Machine-learning estimates, not calculations

ML-estimated r2SCAN+rVV10 predicts that Zn3Mo2O9(001) [P2_1/m] covered by Sr2PdO3(001) [Immm] has an ideal work of separation (W_sep) of 1.37 J m⁻².

ML-estimated r2SCAN+rVV10 gives La2O3(0001) [P-3m1] covered by LaAlO3(10-11) [R-3c] an ideal work of separation (W_sep) of 1.07 J m⁻².

ML-estimated r2SCAN+rVV10 gives SrSn2As2(0001) [R-3m] covered by Cu(100) [Fm-3m] an ideal work of separation (W_sep) of 1.33 J m⁻².

ML-estimated r2SCAN+rVV10 predicts that Ga(010) on Sn-ended Ti2SnC(0001) (211 MAX structure) (remark: this method has passed no lab check, and failed one on pairs that react) has a separation work of 1.72 J m⁻².

ML-estimated r2SCAN+rVV10 gives LaPt2(110) [Fd-3m] covered by MoB2(01-12) [R-3m] an ideal work of separation (W_sep) of 3.06 J m⁻².

ML-estimated r2SCAN+rVV10 predicts that W(110) [Im-3m] covered by ZrB2(10-11) [P6/mmm] has an ideal work of separation (W_sep) of 4.76 J m⁻².

ML-estimated r2SCAN+rVV10 predicts that YSb(100) [Fm-3m] covered by Pa(101) [I4/mmm] has an ideal work of separation (W_sep) of 2.01 J m⁻².

ML-estimated r2SCAN+rVV10 gives Pt2Si(100) [I4/mmm] covered by Zr(10-10) [P6_3/mmc] an ideal work of separation (W_sep) of 4.23 J m⁻².

ML-estimated r2SCAN+rVV10 gives the ZnAl2O4(001) (spinel structure)/CoAl(110) interface (remark: this method failed a lab check: a work of adhesion's change between two substrates) a separation work of 1.28 J m⁻².

ML-estimated r2SCAN+rVV10 gives InGaO3(0001) [P6_3/mmc] covered by LaGa2(10-11) [P6/mmm] (remark: this method failed a lab check: work of separation) an ideal work of separation (W_sep) of 2.43 J m⁻².

ML-estimated r2SCAN+rVV10 gives WSe2(0001) [P6_3/mmc] covered by Au2O3(110) [Fdd2] an ideal work of separation (W_sep) of 0.77 J m⁻².

ML-estimated r2SCAN+rVV10 predicts that YN(100) [Fm-3m] covered by Os(10-11) [P6_3/mmc] (remark: this method failed a lab check: work of separation) has an ideal work of separation (W_sep) of 2.21 J m⁻².

ML-estimated r2SCAN+rVV10 predicts that BN(110) [F-43m] covered by PtS(100) [P4_2/mmc] has an ideal work of separation (W_sep) of 1.19 J m⁻².

ML-estimated r2SCAN+rVV10 predicts that ZnS(10-10) [P6_3mc] [4H polytype] covered by PbTiO3(100) [P4mm] has an ideal work of separation (W_sep) of 0.84 J m⁻².

ML-estimated r2SCAN+rVV10 predicts that PdSi(011) [Pnma] covered by Hf3Ge2(100) [P4/mbm] has an ideal work of separation (W_sep) of 3.14 J m⁻².

ML-estimated r2SCAN+rVV10 gives Pm-3m TbHg(100) on Fm-3m CaSe(100) (remark: this method failed a lab check: work of separation) an ideal work of separation (W_sep) of 0.91 J m⁻².